compound; functional; remark; Vt shift [V]
amorphous SiO2/HfO2 stack with an oxide layer whose cations are 75% gallium and 25% phosphorus; ML-DFT (r2SCAN); "a learned potential made the glass; this method failed a lab check; the HfO2 is largely crystalline"; -0.002
amorphous SiO2/HfO2 with an oxide layer of 75% Lu and 25% Sn; ML-DFT (r2SCAN); "a learned potential made the glass; this method failed a lab check; the HfO2 is largely crystalline"; -0.201
amorphous SiO2/HfO2 stack with an oxide layer whose cations are 75% neodymium and 25% cerium; ML-DFT (r2SCAN); "a learned potential made the glass; this method failed a lab check; the HfO2 is largely crystalline"; -0.537
amorphous SiO2/HfO2 stack with an oxide layer whose cations are 75% yttrium and 25% lithium; ML-DFT (r2SCAN); "a learned potential made the glass; this method failed a lab check; the HfO2 is largely crystalline"; -0.562
amorphous SiO2/HfO2 interface with 3.6×10¹⁴ indium atoms per cm² added as an oxide layer; ML-DFT (r2SCAN); "a learned potential made the glass; this method failed a lab check; the HfO2 is largely crystalline"; -0.168
amorphous SiO2/HfO2 with an oxide layer of 75% Li and 25% Y; ML-DFT (r2SCAN); "a learned potential made the glass; this method failed a lab check; the HfO2 is largely crystalline"; -0.757
amorphous SiO2/HfO2 stack with an oxide layer whose cations are 75% molybdenum and 25% dysprosium; ML-DFT (r2SCAN); "a learned potential made the glass; this method failed a lab check; the HfO2 is largely crystalline"; -0.240
amorphous SiO2/HfO2 stack with an oxide layer whose cations are 75% cerium and 25% mercury; ML-DFT (r2SCAN); "a learned potential made the glass; this method failed a lab check; the HfO2 is largely crystalline"; -0.558
amorphous SiO2/HfO2 stack with an oxide layer whose cations are 75% neodymium and 25% strontium; ML-DFT (r2SCAN); "a learned potential made the glass; this method failed a lab check; the HfO2 is largely crystalline"; -0.774
amorphous SiO2/HfO2 interface with 3.6×10¹⁴ gadolinium atoms per cm² added as an oxide layer; ML-DFT (r2SCAN); "a learned potential made the glass; this method failed a lab check; the HfO2 is largely crystalline"; -0.446
amorphous SiO2/HfO2 with an oxide layer of 75% Cs and 25% Pm; ML-DFT (r2SCAN); "a learned potential made the glass; this method failed a lab check; the HfO2 is largely crystalline"; -1.821
amorphous SiO2/HfO2 stack with an oxide layer whose cations are 75% thulium and 25% lead; ML-DFT (r2SCAN); "a learned potential made the glass; this method failed a lab check; the HfO2 is largely crystalline"; -0.450
amorphous SiO2/HfO2 with an oxide layer of 75% In and 25% P; ML-DFT (r2SCAN); "a learned potential made the glass; this method failed a lab check; the HfO2 is largely crystalline"; -0.190
amorphous SiO2/HfO2 stack with an oxide layer whose cations are 75% uranium and 25% lanthanum; ML-DFT (r2SCAN); "a learned potential made the glass; this method failed a lab check; the HfO2 is largely crystalline"; -0.266
amorphous SiO2/HfO2 with an oxide layer of 50% Ta and 50% Nb; ML-DFT (r2SCAN); "a learned potential made the glass; this method failed a lab check; the HfO2 is largely crystalline"; -0.222
amorphous SiO2/HfO2 stack with an oxide layer whose cations are 50% beryllium and 50% indium; ML-DFT (r2SCAN); "a learned potential made the glass; this method failed a lab check; the HfO2 is largely crystalline"; -0.038